Li2Th8In6AgSe4 (P-42m) was studied in ML-DFT-HSE06, where its estimated band gap equals 0.00 eV. ordered Mg0.75Zn0.25Te (C2, No. 5) was studied in ML-r²SCAN+rVV10, where its rigidity modulus equals 15.2 GPa. tetragonal Pt2Si(112) on orthorhombic NiGe(011) was studied in ML-r²SCAN+rVV10 (remark: this method failed a lab check), where its work of separation equals 2.45 J/m^2. a-Si0.84B0.16O0.88N0.69 was studied in ML-r²SCAN+rVV10 (remark: a learned potential made the glass), where its density equals 2.53 g/cm^3. Within ML-DFT-r2SCAN, the (110) surface of BaZn3Si (Cmcm) is found to have a work function φ of 3.20 eV. Within ML-DFT-r2SCAN, Nb3Ga2 on Ga2AsSb(001) is found to have a specific interfacial energy of 0.92 J/m^2. Ag2CdSiTeSe3 (P1, No. 1) was studied in ML-HSE06 with spin-orbit coupling where it matters, averaged at 300 K, over all directions, where its ⟨m_h*⟩ (HSE06) equals 0.75 m_e. Within ML-DFT-r2SCAN, Y4V6Ge5O20 (P-31m, No. 162) is found to have a hole mass of 8.6 m_e. Within ML-r²SCAN+rVV10, a-Ta2O5–La2O3–BaO (40 mol% Ta2O5, 26.7 mol% La2O3, 33.3 mol% BaO) (remark: a learned potential made the glass) is found to have a density of 6.90 g/cm^3. the (211) ZrCrAl surface (Amm2, No. 38) was studied in ML-DFT-r2SCAN, where its work function φ equals 3.92 eV. Within ML-DFT-r2SCAN, SrMg9Cu3 (P1, No. 1) is found to have a ρ(300 K) of 16.1 μΩ cm. tetragonal SrMoO4(112) on top of anosovite-type Ta3N5(001), coincidence cell 2 was studied in ML-r²SCAN+rVV10 with HSE06 band edges, where its E_v(film) - E_v(substrate) equals -2.99 eV. AuCAs (P-3) was studied in ML-DFT-HSE06, where its estimated band gap equals 0.00 eV. Within ML-r²SCAN+rVV10, the (100) surface of PbONH (C2/m) is found to have a valence band maximum below the vacuum level of 4.77 eV. Within ML-HSE06+SOC, the junction between AlGaAs (Al fraction 0.9375) and GaAsSb (Sb fraction 0.25) on a (110) Si0.5Ge0.5 substrate (remark: this method failed a lab check) is found to have an E_c(second layer) - E_c(first layer) of 0.09 eV. Within ML-DFT-r2SCAN, the (10-11) surface of Sr3Pd2H9 (P-3m1) is found to have a specific surface energy of 0.57 J/m^2. Within ML-r²SCAN+rVV10, 1L-Bi2Se3 contacted by ZrN(100) is found to have a work of adhesion W_adh for rigid separation of 1.71 J/m^2. Cs2B2S3O13 (P21/c) was studied in ML-DFT-r2SCAN, where its K_0 equals 21.8 GPa. Al on Si's site in Cu2ZnSiS4 (I-42m) was studied in ML-DFT-HSE06 (remark: further charges may be stable), where its (-1/0) thermodynamic transition level above the valence band edge equals 0.14 eV. Within ML-r²SCAN+rVV10, a-Ge29Te47Se24 (at.%) (remark: a learned potential made the glass) is found to have a modulus of elasticity in tension of 18.9 GPa. the junction between SiGe (Ge fraction 0.25) and Si on a (110) Ge substrate was studied in ML-HSE06+SOC (remark: this method failed a lab check), where its E_c(second layer) - E_c(first layer) equals -0.14 eV. Within ML-DFT-r2SCAN, a-Ge4Si22S74 (at.%) (remark: a learned potential made the glass) is found to have a total dielectric constant (electronic + ionic) of 4.66. BaY2Ta3S5O10 (P1, No. 1) was studied in ML-DFT-r2SCAN, where its low-frequency dielectric constant equals 13.2. Cu2H24C31SI2N6 (P-1, No. 2) was studied in ML-r²SCAN+rVV10, where its CBM effective mass equals 6.5 m_e. Within ML-DFT-PBEsol, the (110) surface of Y2Nb6N7 (Fm-3m) is found to have a specific surface energy of 2.09 J/m^2. Within ML-r²SCAN+rVV10, FrRbAg2Te2 (P-3m1, No. 164) is found to have a CBM effective mass of 0.114 m_e. Within ML-DFT-r2SCAN, Ir6GaAl5 (Cmmm, No. 65) is found to have a rigidity modulus of 121 GPa. The (111) surface of Cr4Ti5SiO18 (P-1) (from the bulk band edges) was studied in ML-DFT-HSE06, where its valence band maximum below the vacuum level equals 7.47 eV. A dilute S solute in Sc (P63/mmc) was studied in ML-DFT-r2SCAN, where its heat of solution with respect to the pure elemental solute equals -2.28 eV. ordered Y2Sn0.25Si0.75Te (R-3m, No. 166) was studied in ML-DFT-HSE06, where its estimated band gap equals 0.00 eV. Within an ML model of a learned potential, a-Al2O3–MgO (72.4 mol% Al2O3, 27.6 mol% MgO) is found to have a density of 2.90 g/cm^3. NaLi2(NH)(NH2) (Pm) was studied in ML-DFT-r2SCAN, where its hole mass equals 1.97 m_e.